Estimated by a model fitted to DFT

| compound | theory | remark | ideal work of separation [J/m2] |
|---|---|---|---|
| CuPd(110) on CaTiO3(001) (orthorhombic perovskite structure) | estimated r2SCAN+rVV10 | this method failed a lab check: a work of adhesion's change between two substrates | 1.2 |
| F-43m ZnSe(110) on Fm-3m Ba2MgWO6(110) | estimated r2SCAN+rVV10 | - | 0.7 |